monolayer WSSe (Se side down) on Al(110) by ML-r²SCAN+rVV10 => energy per unit area to separate the interface into unrelaxed slabs 0.5 J m-2
monolayer ZrNCl on Pd(110) by ML-r²SCAN+rVV10 => energy per unit area to separate the interface into unrelaxed slabs 0.7 J m-2
Cr(110) contact to 1L-MoS₂ by ML-r²SCAN+rVV10 => energy per unit area to separate the interface into unrelaxed slabs 2.1 J m-2
Ag(110) contact to 1L-WSi₂N₄ by ML-r²SCAN+rVV10 => energy per unit area to separate the interface into unrelaxed slabs 0.4 J m-2
Re(0001) contact to 1L-α-In₂Se₃ (octahedral In down) by ML-r²SCAN+rVV10 => energy per unit area to separate the interface into unrelaxed slabs 2.9 J m-2
CoSi₂(110) contact to 1L-α-In₂Se₃ (octahedral In down) by ML-r²SCAN+rVV10 => energy per unit area to separate the interface into unrelaxed slabs 2.0 J m-2
TiN(100) contact to 1L-MoSSe (S side down) by ML-r²SCAN+rVV10 => energy per unit area to separate the interface into unrelaxed slabs 0.8 J m-2
TiTe₂ contact to 1L-Sb₂Te₃ by ML-r²SCAN+rVV10 => energy per unit area to separate the interface into unrelaxed slabs 0.3 J m-2
Os(0001) contact to 1L-WSi₂N₄ by ML-r²SCAN+rVV10 => energy per unit area to separate the interface into unrelaxed slabs 0.5 J m-2
monolayer SnS2 on RuAl(110) by ML-r²SCAN+rVV10 => energy per unit area to separate the interface into unrelaxed slabs 5.9 J m-2
CoSi₂(111) contact to 1L-HfSe₂ by ML-r²SCAN+rVV10 => energy per unit area to separate the interface into unrelaxed slabs 0.5 J m-2
VSe₂ contact to 1L-ZrSe₂ by ML-r²SCAN+rVV10 => energy per unit area to separate the interface into unrelaxed slabs 0.3 J m-2